ML estimates for known or invented materials:

[ML-r2SCAN shifted to the HSE06 gap + SOC] LuSc2Bi3Cl18 (space group R3): optical birefringence (λ → ∞) = 0.028
[ML-r2SCAN+rVV10 shifted to the HSE06 gap] monoclinic ordered Ba0.5Ca0.5I2 (space group P2/c): optical birefringence (λ → ∞) = 0.0197
[ML-r2SCAN shifted to the HSE06 gap] orthorhombic SrGe2O2N2 (space group Pbcn): optical birefringence (λ → ∞) = 0.061
[ML-r2SCAN shifted to the HSE06 gap] Ra3Sr(C2O4)4 (space group P1): optical birefringence (λ → ∞) = 0.139
[ML-r2SCAN shifted to the HSE06 gap] tetragonal Br2RuF6 (space group P42/mnm): optical birefringence (λ → ∞) = 0.39
[ML-r2SCAN+rVV10 shifted to the HSE06 gap] orthorhombic CoAlTe3 (space group Ama2): optical birefringence (λ → ∞) = 0.56
[ML-r2SCAN+rVV10 shifted to the HSE06 gap] orthorhombic Ba2PdS2 (space group Immm): optical birefringence (λ → ∞) = 0.36
[ML-r2SCAN+rVV10 shifted to the HSE06 gap] trigonal BaCa2Sb2 (space group P-3m1): optical birefringence (λ → ∞) = 0.034
[ML-r2SCAN shifted to the HSE06 gap] hexagonal CsZnF3 (space group P63/mmc): optical birefringence (λ → ∞) = 0.0038
[ML-r2SCAN+rVV10 shifted to the HSE06 gap] H8C9N2O5 (space group Fddd): optical birefringence (λ → ∞) = 0.40
[ML-r2SCAN shifted to the HSE06 gap] trigonal Li6Si2O7 (space group P-3): optical birefringence (λ → ∞) = 0.0062
[ML-r2SCAN+rVV10 shifted to the HSE06 gap] monoclinic NaYCl4 (space group P2/m): optical birefringence (λ → ∞) = 0.061
[ML-r2SCAN+rVV10 shifted to the HSE06 gap] monoclinic HgSr2Br6 (space group C2/m): optical birefringence (λ → ∞) = 0.046
[ML-r2SCAN+rVV10 shifted to the HSE06 gap] orthorhombic Cs3PO3 (space group Cmcm): optical birefringence (λ → ∞) = 0.054
[ML-r2SCAN+rVV10 shifted to the HSE06 gap] orthorhombic Rb5TaO4F2 (space group Amm2): optical birefringence (λ → ∞) = 0.0059
[ML-r2SCAN shifted to the HSE06 gap] monoclinic MgGa2TeO6 (space group C2/c): optical birefringence (λ → ∞) = 0.102
[ML-r2SCAN+rVV10 shifted to the HSE06 gap] monoclinic C6H12KV4OS2 (space group Cc): optical birefringence (λ → ∞) = 0.221
[ML-r2SCAN+rVV10 shifted to the HSE06 gap] tetragonal BaGd2CoS5 (space group I4/mcm): optical birefringence (λ → ∞) = 0.064
[ML-r2SCAN+rVV10 shifted to the HSE06 gap] monoclinic C6F8N2O4 (space group P21/c): optical birefringence (λ → ∞) = 0.272
[ML-r2SCAN shifted to the HSE06 gap] tetragonal Na4SrN2 (space group I41/amd): optical birefringence (λ → ∞) = 0.113
[ML-r2SCAN+rVV10 shifted to the HSE06 gap] BiMgO2At (space group P21/m): optical birefringence (λ → ∞) = 0.152
[ML-r2SCAN+U shifted to the HSE06 gap] monoclinic PbGdSbWO6 (space group P21): optical birefringence (λ → ∞) = 0.092
[ML-r2SCAN shifted to the HSE06 gap] Rb2Mg(TeO3)2 (space group R-3m): optical birefringence (λ → ∞) = 0.157
[ML-r2SCAN+rVV10 shifted to the HSE06 gap] Pb3C3S4Br2F2 (space group I4mm): optical birefringence (λ → ∞) = 0.31